Formula; Symmetry; Functional; Result
LaYNi2P2; P-3m1; ML-PBEsol; room-temperature resistivity 32.6 μΩ cm
Zr5Li3; P63/mcm; ML-r²SCAN; predicted energy gap 0.00 eV